Learned estimates of DFT results for real and hypothetical materials (not first-principles results):

Sc$_2$B$_4$As$_2$N$_2$H$_{16}$Se$_7$ (C2/c, No. 15) | ML-r2SCAN+rVV10 | calculated density 2.95 g/cm3
Mg4NAu (C2/m) | ML-DFT-r2SCAN | interband contribution to ε$_2$ at 5 eV 3.95